Machine-learning estimates for possibly hypothetical materials (not calculations)

- monoclinic MnO6Pr2Zr (P21/c), T/K = 300: ML-r2SCAN+U lattice thermal conductivity κl in the absence of isotopic disorder 3.4 W/mK
- monoclinic Ir24NbSi3Sn4 (Pc): ML-DFT (r2SCAN) formation energy from the elements -0.27 eV/atom
- PdHf2S4 (C2/m), F on S's site: ML-r2SCAN+rVV10 with HSE06 band edges (remark: further charges may be stable) (+/0) CTL above the VBM 1.15 eV
- Ru(10-10) [P63/mmc] grown on PaAs(100) [Fm-3m]: ML-r2SCAN+rVV10 (remark: this method failed a lab check) interfacial work of separation 3.99 J m⁻²